an ML model of the study of a defect (r2SCAN+rVV10, against HSE06's band edges) gives interstitial Na in LiTlP2O7 in P21 (remark: further charges may be stable) a defect's formation energy in mid-gap, under the growth that favours it of 0.4 eV. ML-r²SCAN predicts that CaPtTeSe₆ in P312, no. 149 has a static dielectric constant of 19.